Machine-learning estimates, not calculations

monoclinic HfO2 (P21/c), Nb on Hf's site next to interstitial Li
functional: ML-predicted HSE06 hybrid DFT
binding energy (positive if they attract) (Fermi level at the conduction band's bottom): 0.12 eV